Estimated by a model fitted to DFT

Q: What does ML-estimated HSE06 give for the F_O-Sr_Si pair in low quartz (SiO2)?
A: The binding energy of the complex formed via F_O(+1) + Sr_Si(-2) → F_O–Sr_Si(-1) is 4.32 eV.

Q: What does ML-predicted HSE06 give for niobium at a hafnium site paired with a manganese atom at an interstitial site in monoclinic HfO2 (remark: shallow levels aren't counted)?
A: The transition level above valence band (+4/+3) is 1.88 eV.

Q: What does ML-predicted HSE06 give for manganese at a gallium site paired with a hydrogen atom at an interstitial site in monoclinic Ga2O3?
A: The binding energy for Mn_Ga(-1) + H_i(+1) → Mn_Ga–H_i(0) is 0.57 eV.

Task: estimate the ML-HSE06 result for beryllium migration by the interstitial mechanism in LiTaO3 (space group R3c) (rhombohedral, charge +2).
Answer: long-range migration barrier 1.21 eV